Machine-learning estimates, not calculations

compound  symmetry  case  method  result
bixbyite In2O3  Ia-3  Mg on In's site next to Ta on In's site  ML-estimated HSE06  association energy for Fermi level in the middle of the gap (> 0 is attractive) 0.89 eV
theta-Al₂O₃  -  F_O–Clᵢ complex  estimated HSE06  association energy for Fermi level at the valence band maximum (> 0 is attractive) -0.49 eV
diamond cubic Si  Fd-3m  Pd on Si's site next to interstitial Cr  ML-estimated HSE06  association energy for Pd_Si× + Crᵢ• ⇌ (Pd_Si-Crᵢ)• (> 0 is attractive) 0.86 eV
monoclinic InGaZnO₄  P2/m, No. 10  Mg_Ga–Se_O complex, ordered alloy structure  ML-estimated HSE06  association energy for Fermi level at the conduction band minimum (> 0 is attractive) -0.03 eV
2H-WSe2  P63/mmc  As on W's site next to O on Se's site  estimated HSE06  association energy for neutral defects (> 0 is attractive) 0.05 eV
monoclinic HfO₂  P2₁/c, No. 14  Ti_Hf–W_Hf complex  ML-HSE06  association energy for neutral defects (> 0 is attractive) 0.12 eV
zircon (ZrSiO₄)  -  C_O–Lu_Zr complex  surrogate HSE06  association energy for C_O× + Lu_Zr′ ⇌ (C_O-Lu_Zr)′ (> 0 is attractive) 0.03 eV
4H-SiC  P63mc  In on Si's site next to P on Si's site  surrogate HSE06  association energy for Fermi level at the conduction band minimum (> 0 is attractive) 0.51 eV